Neither calculated nor measured, every value below is a machine-learned model's estimate of what the named method would find. Some random noise has been added.

Q: What is the ML-estimated HSE06 binding energy of the complex (positive if bound) for neutral defects for the Sb-Se pair (Sb_O–Se_O) in B1 MgO? A: 0.38 eV.
The short answer is that the ML-estimated r2SCAN+rVV10 interfacial work of separation (both surfaces relaxed, impurity retained by the one that binds it more strongly) for the Pd(111)/MoO2(-101) boundary decorated with 0.38 ML of F (remark: this method has passed no lab check, and failed one on pairs that react) is 1.6 J m⁻².
For an interstitial Nb atom at the SiGe(110) face beneath a layer of NbGe2 (remark: an idealized interface), ML-estimated r²SCAN gives the segregation energy per dopant atom as about -2.3 eV.
ML-estimated r2SCAN+rVV10 predicts the relaxed separation work (lower of the values for leaving the impurity on the film or on the substrate) for the Ag(111)-on-WB(112) interface carrying an amount of F equivalent to 0.88 ML (remark: this method has passed no lab check, and failed one on pairs that react) to be 1.0 J m⁻².
What does ML-estimated HSE06 give for the pair binding energy (positive means attraction) for neutral defects of Au on Si's site next to Au on Si's site in diamond cubic Si (Fd-3m)? 0.57 eV.
As for B on the Si sublattice at the interface of Rh2Si (Co2Si type) on Si(111) (remark: an idealized interface), the segregation energy per dopant atom with ML-estimated r²SCAN comes out at -0.8 eV.
